Formula  Space group  System  Functional  Remark  Formation energy in the +1 charge state with the Fermi level at the valence band maximum [eV]
GdAgMgF6  P21/c  Gd on Mg's site, in the growth that favours it most  ML-r2SCAN with HSE06 band edges  further charges may be stable  -0.72